A fitted model's guesses for possibly hypothetical materials (not first-principles results):

formula, space group, method, plasma frequency [eV]
Mg3CoPt2In3, P-62m, ML-r²SCAN, 3.68